Estimates for ideal, clean interfaces

Calculations on I4/m Nb4N5(001) on I4/mcm V5Si3(100) with ML-estimated r²SCAN+rVV10 yield a work of separation of 3.42 J/m2. Calculations on C2/m TiO(20-1) on Pm-3m Sc3InN(100) with ML-estimated r²SCAN+rVV10 yield a work of separation of 1.82 J/m2. With ML-estimated r²SCAN+rVV10, we obtain for a praseodymium oxybromide (001)/zinc telluride (110) stack a work of separation of 0.24 J/m2. With ML-estimated r²SCAN+rVV10, we obtain for a triiron aluminide (111)/boron arsenide (111)B stack (remark: this method failed a lab check: work of separation) a work of separation of 3.31 J/m2. Calculations on a silver(110)/bismuth diselenide (100) stack with ML-estimated r²SCAN+rVV10 (remark: this method failed a lab check: work of separation) yield a work of separation of 1.15 J/m2. Calculations on a silver(111)/Ag2BaSnS4(001) stack with ML-estimated r²SCAN+rVV10 (remark: this method failed a lab check: work of separation) yield a work of separation of 0.74 J/m2. With ML-estimated r²SCAN+rVV10, we obtain for a boron subarsenide (10-11)/ScPtSb(110) stack a work of separation of 2.37 J/m2. With ML-estimated r²SCAN+rVV10, we obtain for a molybdenum phosphide (10-10)/technetium(10-11) stack a work of separation of 4.45 J/m2. Calculations on Fm-3m Ir(110) on Fm-3m Au(111) with ML-estimated r²SCAN+rVV10 yield a work of separation of 3.25 J/m2. Calculations on Cmcm LaRh(001) on Pnma Ni2Si(001) with ML-estimated r²SCAN+rVV10 yield a work of separation of 3.27 J/m2. Calculations on a copper indium oxide (01-12)/terbium phosphate (100) stack with ML-estimated r²SCAN+rVV10 yield a work of separation of 1.21 J/m2. With ML-estimated r²SCAN+rVV10, we obtain for a titanium nitride (100)/Na3OCl(100) stack (remark: this method failed a lab check: work of separation) a work of separation of 1.73 J/m2. With ML-estimated r²SCAN+rVV10, we obtain for P213 CoSi(110) on P6/mmm ZrB2(10-11) a work of separation of 3.13 J/m2. With ML-estimated r²SCAN+rVV10, we obtain for a triiron silicide (110)/SrZnF4(001) stack (remark: this method failed a lab check: work of separation) a work of separation of 1.16 J/m2. Calculations on a Bi3Se4(0001)/hexagonal yttrium disilicide (10-11) stack with ML-estimated r²SCAN+rVV10 yield a work of separation of 0.67 J/m2. With ML-estimated r²SCAN+rVV10, we obtain for a disilicon dinitride oxide (010)/ferric oxide (0001) stack a work of separation of 2.48 J/m2. With ML-estimated r²SCAN+rVV10, we obtain for P63/mmc Zr(10-11) on P63/mmc Pt2B(0001) a work of separation of 4.72 J/m2. Calculations on R-3m B(01-12) on P42/mmc PtS(001) with ML-estimated r²SCAN+rVV10 yield a work of separation of 3.21 J/m2. With ML-estimated r²SCAN+rVV10, we obtain for a magnesium scandium sulfide (100)/rubidium bromide (100) stack a work of separation of 0.3 J/m2. Calculations on a V6Si5(011)/hexagonal cobalt(10-10) stack with ML-estimated r²SCAN+rVV10 yield a work of separation of 4.19 J/m2. With ML-estimated r²SCAN+rVV10, we obtain for a K2HgO2(001)/AgScSe2(10-14) stack a work of separation of 0.27 J/m2. With ML-estimated r²SCAN+rVV10, we obtain for a lithium sulfide (111)/silver aluminum selenide (110) stack a work of separation of 0.32 J/m2. With ML-estimated r²SCAN+rVV10, we obtain for a Pd5B2(100)/magnesium aluminate (111) stack (remark: this method failed a lab check: work of separation) a work of separation of 2.35 J/m2. Calculations on a Co2MnGa(100)/nickel monoaluminide (110) stack with ML-estimated r²SCAN+rVV10 yield a work of separation of 4.03 J/m2. With ML-estimated r²SCAN+rVV10, we obtain for a dicobalt silicide (001)/niobium monoboride (111) stack a work of separation of 4.39 J/m2. Calculations on an YPd3(110)/bismuth indate (100) stack with ML-estimated r²SCAN+rVV10 (remark: this method failed a lab check: work of separation) yield a work of separation of 2.18 J/m2. Calculations on a HoRh(110)/cadmium telluride (110) stack with ML-estimated r²SCAN+rVV10 (remark: this method failed a lab check: work of separation) yield a work of separation of 1.6 J/m2. Calculations on a LaCd(100)/RbSmS2(11-20) stack with ML-estimated r²SCAN+rVV10 (remark: this method failed a lab check: work of separation) yield a work of separation of 1.41 J/m2. With ML-estimated r²SCAN+rVV10, we obtain for a nickel monoaluminide (110)/platinum silicide (101) stack a work of separation of 2.96 J/m2. Calculations on a NdHg(100)/iron disulfide (100) stack with ML-estimated r²SCAN+rVV10 (remark: this method failed a lab check: work of separation) yield a work of separation of 3.71 J/m2. Calculations on a vanadium(110)/lanthanum oxytelluride (103) stack with ML-estimated r²SCAN+rVV10 (remark: this method failed a lab check: work of separation) yield a work of separation of 1.85 J/m2. Calculations on a scandium monoselenide (100)/molybdenum disilicide (110) stack with ML-estimated r²SCAN+rVV10 yield a work of separation of 1.95 J/m2.